Provenance: each value below was estimated by a machine-learned model emulating the named method, and none was calculated or measured. Some random noise has been added.

If you need the solute segregation energy (energy with the dopant at its preferred interface site less that with it in the semiconductor) for Ag3Sn on Ge(001) with Bi on a host lattice site at the interface (remark: an idealized interface), estimated r2SCAN gives -1.6 eV.
For a system consisting of the first-neighbour pair formed by the Hf_i defect and the Zr_Ge substitutional defect in SiGe, ordered as zinc blende (the real alloy is random), the estimated HSE06 binding energy (separated minus paired, all defects neutral) is 1.3 eV.
This section concerns Pt(111) in contact with ZnO(10-10) (wurtzite structure) across an interface containing H at 0.13 monolayer coverage (remark: this method failed a lab check: a work of adhesion's change between two substrates), whose separation energy per unit area (after relaxation, impurity kept on the side that minimizes the energy) in estimated r2SCAN+rVV10 is about 1.51 J/m².
In estimated r2SCAN+rVV10, the separation energy per unit area (after relaxation, impurity kept on the side that minimizes the energy) associated with NiAl(110) deposited over 4.5e14 atoms/cm² of Cr on α-MoB-type WB(110) (remark: this method has passed no lab check, and failed one on pairs that react) is about 3.9 J/m².
Density functional theory with estimated HSE06 puts the neutral complex binding energy for Cu on the Ge sublattice paired with a substitutional Cl atom at nearest-neighbour distance in Ge at about 1.5 eV.
We report the estimated HSE06 defect-pair binding energy for an interstitial Cu atom paired with one Ba atom in place of a host W atom at nearest-neighbour distance in bulk 2H-WSe2 (remark: all defects neutral) as 1.64 eV.
For W at an interstitial site at the plane of contact between amorphous Tm0.9Zn0.1O1.45 and Ge(001) (remark: an idealized interface; a learned potential made the glass), the interfacial segregation energy expected from estimated r2SCAN is -8.2 eV.
Result for Nb2C(01-12) (anti-CdI2 structure) coated with Au(001), with 4.3e14 O atoms per square centimetre at the boundary (remark: this method has passed no lab check, and failed one on pairs that react), estimated r2SCAN+rVV10 level, relaxed film-substrate work of separation: about 1.5 J/m².
Within estimated r2SCAN, the relaxed separation work (lower of the values for leaving the impurity on the film or on the substrate) for an interface holding S at an areal density of 10.1 nm^-2 between Ni(111) and baddeleyite-type ZrO2(111) (remark: not checked against measurements) comes to 0.10 J/m2.
For a complex of one vacancy and four N on adjoining lattice sites in germanium with one vanadium atom in an interstitial position attached (remark: all defects neutral), the binding energy of the added interstitial expected from estimated HSE06 is 2.3 eV.
Turning to a pair of adjacent defects in silicon comprising Au substituting for Si and Zr at a site normally held by Si, the estimated HSE06 binding energy (neutral pair relative to its separate neutral parts, positive if bound) amounts to about 0.9 eV.
The short answer is that the estimated HSE06 pair binding strength (energy by which the neutral pair lies below its separate neutral constituents) for the nearest-neighbour pair of a single Pd atom replacing Si and Ag substituting for Si in SiGe is 0.3 eV.
Within the estimated r2SCAN+rVV10 approximation, the relaxed separation work for Pd(001) deposited over Mn at a coverage of 0.33 ML on PtCoO2(01-12) (delafossite structure) (remark: this method has passed no lab check, and failed one on pairs that react) takes the value about 2.6 J/m².
Note on an interface holding 0.88 ML of Cl between Re(0001) and CrB-type VB(111) (remark: this method has passed no lab check, and failed one on pairs that react): separation energy per unit area (after relaxation, impurity kept on the side that minimizes the energy) with estimated r2SCAN+rVV10 is about 2.29 J/m2.
We consider a monovacancy with one Mg and three Se substituted in its first shell in germanium, for which the estimated HSE06 total binding energy (neutral cluster relative to all its separate neutral parts, positive if bound) is 7.63 eV.
The estimated r2SCAN+rVV10 number for the relaxed separation work (lower of the values for leaving the impurity on the film or on the substrate) of a film of Pt(001) on TiSi2(001) (C54 structure) with Cl at 11.1 atoms per nm² at the interface (remark: this method has passed no lab check, and failed one on pairs that react) is 0.3 J/m².
Entry for an interface holding 7.5 atoms/nm² of S between TiN(001) and MnP-type PtSi(111) (remark: this method has passed no lab check, and failed one on pairs that react): estimated r2SCAN+rVV10 work of separation (relaxed separated slabs minus the joined interface, per unit area, with the impurity on its preferred side) = 1.4 J/m2.
In estimated r2SCAN, the interfacial segregation energy (energy at the preferred interface site, taking the semiconductor interior as zero) associated with IrSi (MnP type) on Si(110) with the Fe_i defect at the interface (remark: an idealized interface) is about -1.9 eV.
